{"formula": "(102)-oriented ZnGa2SnP4 surface", "sg": "I-42m", "xc": "ML-r2SCAN meta-GGA", "ionization potential [eV]": 5.45}